A fitted model's guesses for known or invented materials:

When monoclinic Cs₃NbH₈ (Cm) is calculated with ML-HSE, the estimated energy band gap is 3.50 eV.

When monoclinic InGa₃AgP₃Se₂ (P2₁/c) is calculated with an ML model of an optimally tuned hybrid with spin-orbit coupling, the estimated energy band gap is 1.56 eV.

We ran ML-HSE on Sr3CoN3 (P63/m) and found that its estimated energy band gap is 1.18 eV.

When Ho7PtI12 (R-3) is calculated with ML-HSE (remark: 4f levels left out), the estimated energy band gap is 0.33 eV.

When triclinic Mg₂ZnS₃O₁₂ (P-1) is calculated with ML-GW (G₀W₀@r2SCAN), the estimated energy band gap is 8.88 eV.

When hexagonal Ca₇Ge₃N₂ (P6/mmm) is calculated with ML-HSE, the estimated energy band gap is 0.00 eV.

We ran ML-HSE on monoclinic Ac₉Nd₃Mn₆Pt₂O₄₀ (C2/m) (remark: 4f levels left out) and found that its estimated energy band gap is 0.79 eV.

When monoclinic Li₂Ni(CO₃)₂ (P2₁/c) is calculated with ML-DD-r2SCANH with spin-orbit coupling, the estimated energy band gap is 7.40 eV.